Surrogate-model predictions (not simulated directly)

crystal  space group  method  remark  result
La₈CoMn₇O₂₄ (lanthanum cobalt manganese oxide)  Pm-3m, no. 221  ML-r²SCAN+U  -  shear modulus μ 89 GPa
orthorhombic AuSn₄(001)/tetragonal BaSrTi₂O₆(100) [perovskite (110)] junction  -  ML-r²SCAN+rVV10  this method failed a lab check  ideal work of separation 0.67 J/m²